Compound, Method, Result
orthorhombic SrZrO3(001)/orthorhombic Bi2S3(100), ML-r2SCAN+rVV10 with HSE06 band edges, conduction band lineup (SrZrO3 measured from Bi2S3) 2.24 eV
orthorhombic Sr2In2O5(100)/orthorhombic perovskite YScO3(001), ML-r2SCAN+rVV10 with HSE06 band edges, conduction band lineup (Sr2In2O5 measured from YScO3) -2.76 eV
P-4m2 Si3Ge(112) [diamond structure (110)] on R-3 CrCl3(0001), ML-r2SCAN+rVV10 with HSE06 band edges, conduction band lineup (Si3Ge measured from CrCl3) -0.26 eV
rhombohedral ZnTiO3(0001)/rhombohedral BiI3(01-12), ML-r2SCAN+rVV10 with HSE06 band edges, conduction band lineup (ZnTiO3 measured from BiI3) 1.71 eV
"Pnma CaH2(001) on Immm LiC(112), fit 2", ML-r2SCAN+rVV10 with HSE06 band edges, conduction band lineup (CaH2 measured from LiC) 0.85 eV
post-perovskite CaPtO3(011)/palmierite-type Ba3P2O8(0001), ML-r2SCAN+rVV10 with HSE06 band edges, conduction band lineup (CaPtO3 measured from Ba3P2O8) -3.26 eV
orthorhombic LaAsTe(001)/orthorhombic BiTaO4(110), ML-r2SCAN+rVV10 with HSE06 band edges, conduction band lineup (LaAsTe measured from BiTaO4) -0.46 eV
orthorhombic Sr2PdO3(001)/cubic C(111), ML-r2SCAN+rVV10 with HSE06 band edges, conduction band lineup (Sr2PdO3 measured from C) -2.42 eV
"α-GaF3(01-12)/orthorhombic K2PtS2(001), coincidence cell 3", ML-r2SCAN+rVV10 with HSE06 band edges, conduction band lineup (GaF3 measured from K2PtS2) -1.62 eV
Fm-3m CdF2(111) on Pnma LaYO3(001), ML-r2SCAN+rVV10 with HSE06 band edges, conduction band lineup (CdF2 measured from LaYO3) -3.74 eV
B3 AlSb(110)/monoclinic SrAl4O7(001), ML-r2SCAN+rVV10 with HSE06 band edges, conduction band lineup (AlSb measured from SrAl4O7) -0.74 eV
tetragonal PdSe(110)/orthorhombic GeSe(100), ML-r2SCAN+rVV10 with HSE06 band edges, conduction band lineup (PdSe measured from GeSe) -0.97 eV